Machine-learning estimates for materials that may not exist:

## magnesium gallium rhodium sulfide (Mg5Ga3RhS11) (space group R-3m), (01-12) slab
ML-r2SCAN meta-GGA results
ionization potential: 5.45 eV

## FePd8Au3 intermetallic (space group P-1), (101) slab
ML-r2SCAN meta-GGA results
electron work function: 4.92 eV

## sodium lanthanum tantalum oxide (NaLaTa2O7) (space group P-3), (0001) slab
ML-r2SCAN meta-GGA results
ionization potential: 6.06 eV

## V3Ti (space group Fm-3m), (111) surface
ML-r2SCAN+rVV10 results
surface energy: 2.74 J m-2